crystal & symmetry & functional & electron band mass [m_e] \\
\hline
Ba2Hf4CuN7 & P1 & ML-r2SCAN & 0.80 \\
YPuCr2W4O17 & C2/c, No. 15 & ML-r2SCAN & 6.4 \\
Rb2TlCrF6 & I4/m & ML-r2SCAN+U & 2.44 \\
Be3Pr3Ge4NbO18 & R3m, No. 160 & ML-r2SCAN & 3.1 \\
BeZnTeS & Fddd, No. 70 & ML-r2SCAN+rVV10 & 0.41 \\
Nb2Ru3Si2 & R3m & ML-r2SCAN & 0.274 \\
AlPH4Cl4 & Pnma, No. 62 & ML-r2SCAN+rVV10 & 0.94 \\
Ba4RaSrGa4O12 & Cm, No. 8 & ML-r2SCAN & 0.41 \\
Cs4Rb8VIn2Br21 & P1 & ML-r2SCAN+U+rVV10 & 21.2 \\
VO(HCO2)2 & P4212 & ML-r2SCAN+U & 8.5 \\
C35H33NO4S & P1, No. 1 & ML-r2SCAN & 11.0 \\
Sr3Hg2O5 & C2/m, No. 12 & ML-r2SCAN & 0.78 \\
Ni3SiO5 & P21/m, No. 11 & ML-r2SCAN+U & 10.0 \\
Fr4Cs3Rb2F18 & I4/mmm & ML-r2SCAN & 16.9 \\
Sr2GeAs2 & P21/c, No. 14 & ML-r2SCAN & 0.54 \\
NaIrSe2 & P-31m & ML-r2SCAN+rVV10 & 0.40 \\